Output of a DFT surrogate for known or invented materials.

ML-r2SCAN meta-GGA gives the (100) surface plane of Nd₂Si₂O₇ (neodymium pyrosilicate) [P2₁/c, monoclinic] a specific surface energy of 0.97 J/m². ML-r2SCAN meta-GGA predicts that the (10-1) surface of Li20Ba10GeCe8O36(O2)2 [P1] has a specific surface energy of 0.77 J/m². ML-r2SCAN meta-GGA predicts that the (221̄) surface plane of YAlSe₃ [P2₁/c, monoclinic] has a specific surface energy of 0.45 J/m². ML-r2SCAN meta-GGA gives the (010) surface plane of La₃Sc₂AlO₉ [P2₁/c, monoclinic] a specific surface energy of 1.31 J/m².